ML-HSE predicts that Zr6Pa4Ga5Bi5Pd10 (space group P2_1/m) has a predicted band gap of 0.00 eV.